crystal; symmetry; method; E_coh per atom [eV atom⁻¹]
Rb2OsF4Cl2; C2/m; ML-r2SCAN+rVV10; 4.04
tetragonal Hf3MnPt2; P4/mmm; ML-r²SCAN; 6.32